Formula & Symmetry & Functional & Net moment [μB per atom] \\
\hline
AuMnMgTe4 & P4122 & ML-r2SCAN+U & 0.55 \\